Estimates for ideal, clean interfaces

When Fm-3m Pd(111)/P6/mmm SrPd5(10-10) is calculated with ML-r²SCAN+rVV10, the ideal work of separation is 2.93 J m⁻².

We ran ML-r²SCAN+rVV10 on Pm-3m HoRh(110)/R-3m Sb(0001) and found that its ideal work of separation is 1.71 J m⁻².

When I4/mcm Hf2Si(001)/P6_3/mmc InGaO3(10-12) is calculated with ML-r²SCAN+rVV10 (remark: this method failed a lab check: work of separation), the ideal work of separation is 4.43 J m⁻².

We ran ML-r²SCAN+rVV10 on P6/mmm ScB2(0001)/P6_3/mmc Be(0001) and found that its ideal work of separation is 4.43 J m⁻².

We ran ML-r²SCAN+rVV10 on R-3m CuGaO2(01-12) on F-43m TiPtSn(100) and found that its ideal work of separation is 1.47 J m⁻².

We ran ML-r²SCAN+rVV10 on R-3m UO2F2(0001)/P-3m1 BaMg2Sb2(0001) and found that its ideal work of separation is 0.7 J m⁻².

When P-3m1 MgI2(0001)/C2/m HgCdO2(100) is calculated with ML-r²SCAN+rVV10, the ideal work of separation is 0.32 J m⁻².

When P-3m1 SiTe2(01-11)/Fm-3m Rh(100) is calculated with ML-r²SCAN+rVV10, the ideal work of separation is 3.26 J m⁻².